Machine-learning estimates, not calculations

When rhombohedral CdCl$_2$ (0001) covered by tetragonal Ba$_2$TiSi$_2$O$_8$ (100) is calculated with ML-predicted r²SCAN+rVV10, the work of interfacial separation is 0.36 J/m2. We ran ML-predicted r²SCAN+rVV10 on the NiAl (110)–B-terminated rhenium diboride-type ReB$_2$ (0001) interface (remark: this method has passed no lab check, and failed one on pairs that react) and found that its work of separation (WoS) is 2.72 J/m2. We ran ML-predicted r²SCAN+rVV10 on the CuAu (101)–calcite-type CaCO$_3$ (10−14) interface (remark: this method failed a lab check: a work of adhesion's change between two substrates) and found that its work of separation (WoS) is 0.64 J/m2. When rhombohedral KErTe$_2$ (0001) covered by cubic ZnSe (111)B is calculated with ML-predicted r²SCAN+rVV10, the work of interfacial separation is 0.61 J/m2. When Pmmn Ag3Sn(001) on P63/mmc Os(10-11) is calculated with ML-predicted r²SCAN+rVV10, the work of interfacial separation is 3.52 J/m2. We ran ML-predicted r²SCAN+rVV10 on P63/mmc AuSn(10-11) on C2/m Ni3Sn4(100) and found that its work of interfacial separation is 2.2 J/m2. When orthorhombic Y$_3$TaO$_7$ (100) covered by cubic ScPdSb (110) is calculated with ML-predicted r²SCAN+rVV10, the work of interfacial separation is 1.66 J/m2. When Fd-3m MgCu2(100) on I-42m Zr3GeO8(001) is calculated with ML-predicted r²SCAN+rVV10 (remark: this method failed a lab check: work of separation), the work of interfacial separation is 1.68 J/m2. When trigonal Ti$_3$O (10-11) covered by monoclinic Ni$_3$Sn$_4$ (100) is calculated with ML-predicted r²SCAN+rVV10, the work of interfacial separation is 3.82 J/m2. We ran ML-predicted r²SCAN+rVV10 on cubic LiCl (100) covered by rock-salt KI (100) and found that its work of interfacial separation is 0.23 J/m2. When P63/mmc Ti(0001) on C2/c MgGeO3(110) is calculated with ML-predicted r²SCAN+rVV10 (remark: this method failed a lab check: work of separation), the work of interfacial separation is 2.66 J/m2. We ran ML-predicted r²SCAN+rVV10 on tetragonal NbP (001) covered by tetragonal Hf$_2$Si (001) and found that its work of interfacial separation is 4.85 J/m2. We ran ML-predicted r²SCAN+rVV10 on rhombohedral Y$_6$WO$_{12}$ (10-11) covered by B2 TiRe (110) (remark: this method failed a lab check: work of separation) and found that its work of interfacial separation is 1.93 J/m2. When cubic CsBr (110) covered by zircon-type ZrSiO$_4$ (100) is calculated with ML-predicted r²SCAN+rVV10, the work of interfacial separation is 0.68 J/m2. We ran ML-predicted r²SCAN+rVV10 on the Tl (0001)–cubic perovskite-type SrVO$_3$ (110) interface (remark: this method has passed no lab check, and failed one on pairs that react) and found that its work of separation (WoS) is 0.53 J/m2. When Pb(111) on NaF(001) (rock salt structure) is calculated with ML-predicted r²SCAN+rVV10 (remark: this method failed a lab check: a work of adhesion's change between two substrates), the work of separation (WoS) is 0.24 J/m2. We ran ML-predicted r²SCAN+rVV10 on hexagonal NbAu$_2$ (10-10) covered by cubic Nb$_3$Ge (111) and found that its work of interfacial separation is 4.42 J/m2. When rhombohedral RbPrSe$_2$ (10-14) covered by rhombohedral RbTbSe$_2$ (10-14) is calculated with ML-predicted r²SCAN+rVV10, the work of interfacial separation is 0.98 J/m2. We ran ML-predicted r²SCAN+rVV10 on cubic CaSe (100) covered by CsCl-type PrCd (110) (remark: this method failed a lab check: work of separation) and found that its work of interfacial separation is 0.69 J/m2. We ran ML-predicted r²SCAN+rVV10 on cubic GaN (110) covered by fcc Co (100) (remark: this method failed a lab check: work of separation) and found that its work of interfacial separation is 2.38 J/m2. We ran ML-predicted r²SCAN+rVV10 on Fm-3m Cu(111) on R-3m As(0001) and found that its work of interfacial separation is 1.35 J/m2. We ran ML-predicted r²SCAN+rVV10 on cubic ZnSe (110) covered by tetragonal Y$_2$BiO$_2$ (001) (remark: this method failed a lab check: work of separation) and found that its work of interfacial separation is 1.65 J/m2. We ran ML-predicted r²SCAN+rVV10 on rhombohedral SrCN$_2$ (01-12) covered by C15 ScNi$_2$ (110) (remark: this method failed a lab check: work of separation) and found that its work of interfacial separation is 1.45 J/m2. When MAX-phase Ti$_2$GaN (0001) covered by CsCl-type HoHg (110) is calculated with ML-predicted r²SCAN+rVV10, the work of interfacial separation is 3.14 J/m2.